A fitted model's guesses for known or invented materials (not calculations).

Crystal & Space group & Functional & High-frequency dielectric constant ε$_∞$ (r2SCAN) \\
\hline
Mg3Zn3S2O4 & P-1 & ML-r²SCAN & 4.04 \\
KNaW2O7 & P-1 & ML-r²SCAN & 3.39 \\